Properties predicted by machine learning (not simulated directly)

LiSmCdTe3 (space group Cmcm), (010) surface
functional: ML-r²SCAN
remark: 4f levels left out
ionization potential: 4.88 eV

(110) K2NiS2 surface (space group I4/mmm, No. 139)
functional: ML-r²SCAN
ionization potential: 4.38 eV

(0001) Bi4Al2Te9 surface (space group P-3c1, No. 165)
functional: ML-r²SCAN+rVV10
ionization potential: 4.81 eV

(01-15) BeNiIn4O8 surface (space group R-3m, No. 166)
functional: ML-r²SCAN+U
ionization potential: 5.67 eV